Estimated by a model fitted to DFT

{"compound": "4H-SiC", "system": "O_C-Sn_C complex", "method": "ML-estimated HSE06", "remark": "shallow levels aren't counted", "+2/0 level, VBM-referenced [eV]": 1.84}
{"compound": "α-Al2O3", "system": "Be_Al-Li_Al complex", "method": "surrogate HSE06", "remark": "shallow levels aren't counted", "ε(+1/0) above the valence band maximum [eV]": 0.87}
{"compound": "GaAs", "space_group": "F-43m", "system": "-2 state of the Fe_Ga-V_Ga pair, zinc-blende", "method": "surrogate r2SCAN", "diffusion barrier [eV]": 2.06}
{"compound": "monoclinic HfO2", "system": "complex of cadmium at a hafnium site and scandium substituting for hafnium", "method": "estimated HSE06", "energy lowering upon pairing, Cd_Hf(+1) + Sc_Hf(+1) → Cd_Hf–Sc_Hf(+2) [eV]": 0.49}